Estimates from a network trained on simulations for real and hypothetical materials (not calculations).

ML-r²SCAN with HSE06's shift run on La0.85Al0.15OxNy glass (N/(N+O) = 0.34) (remark: a learned potential made the glass; this method failed a lab check) finished: predicted Tauc bandgap E_g = 2.99 eV
ML-HSE06+SOC run on Ga0.8125Al0.1875N/In0.125Al0.8125Ga0.0625N heterojunction, pseudomorphic on GaN(0001) (remark: this method failed a lab check) finished: VBO (Al0.1875Ga0.8125N relative to In0.125Al0.8125Ga0.0625N) = 0.26 eV
ML-r²SCAN on a learned potential's paths run on Ti (titanium) (Pm-3n, No. 223), titanium vacancy hopping, path: the easiest finished: migration energy = 0.34 eV
ML-r²SCAN+rVV10 with HSE06 band edges run on Pt(111) on BeO(10−10) (wurtzite structure) finished: Schottky barrier to the conduction band = 6.16 eV
an ML model of the study of adsorption in HSE06 (starting from r²SCAN's structures) run on (0001)-oriented Zn3BeSr2N4 surface (P-3m1, No. 164) finished: H adsorption energy (HSE06) = -0.31 eV
ML-r²SCAN+U run on Mn(O2)(OH)2·2H2O (P21/c, No. 14), temp. 300 K finished: monoisotopic lattice thermal conductivity = 6.8 W/(m·K)
ML-r²SCAN with HSE06's shift run on amorphous Ni52Si24Al24 oxynitride with 50% N (remark: a learned potential made the glass; this method failed a lab check) finished: predicted Tauc bandgap E_g = 3.40 eV
ML-r²SCAN+rVV10 run on Rh(111)/N-terminated Ta2N(−12−11) interface (remark: this method failed a lab check) finished: work of separation W_sep = 4.28 J/m^2